Within ML-r2SCAN with HSE06 band edges, Eu on O's site in CaGeO3 (space group Pnma) (in the growth that favours it most) (remark: further charges may be stable) is found to have a formation energy ΔE_f with the Fermi level at the center of the bandgap of 4.03 eV.